Output of a DFT surrogate for materials that may not exist (not calculations):

formula	space group	theory	ρ_calc [g/cc]
CuCrHfS4	Imma	ML-r2SCAN+rVV10	5.4